crystal; space group; case; functional; remark; result
monoclinic ordered Na0.5Li0.5SbS2; No. 5; cobalt atom occupying a lithium lattice site; ML-r2SCAN+rVV10 with HSE06 band edges; further charges may be stable; acceptor ionization energy (0/1-) 1.5 eV
amorphous Sb16Ga12S72; -; -; ML-r2SCAN+D3; a learned potential made the glass; predicted band gap excluding tail states 1.4 eV
orthorhombic TiNa2N2; No. 51; neutral missing nitrogen atom, N-rich conditions; ML-r2SCAN; -; E_f 3.5 eV
rhombohedral ZrCdO3; No. 148; -; ML-HSE06; -; εs 16
orthorhombic ordered FrSr0.5Ca0.5Bi; No. 26; -; ML-HSE06; -; optical dielectric constant 7.6
cubic GeTe (100) covered by C49 ZrSi2 (010); -; -; ML-r2SCAN+rVV10; this method failed a lab check; work of separation 1.9 J m-2
orthorhombic CuLu2KS4; No. 63; potassium vacancy hopping, ion charge: 2, path: the easiest; ML-r2SCAN on a learned potential's paths; -; migration barrier 1.0 eV
triclinic MoCr7Cs24O28; No. 1; -; ML-HSE06; -; formation energy per atom -1.7 eV atom⁻¹
LaAlPd2Zn2; P-3m1; -; ML-r2SCAN; -; shear modulus μ 28 GPa
a-NbTaO5/4H-SiC interface; -; -; ML-r2SCAN with hybrid band edges; "a learned potential made the glass; this method failed a lab check"; conduction-band edge of the insulator above that of the semiconductor 0.0 eV
tetragonal Th10Cu2As8Rh7 (110) surface; No. 123; -; ML-r2SCAN+rVV10; -; surface energy σ 1.5 J m-2
tetragonal NbAs (001) contact on tetragonal AlGaAs2 (100) [zincblende (110)]; -; -; ML-r2SCAN+rVV10 with HSE06 band edges; this method failed a lab check; n-SBH 1.1 eV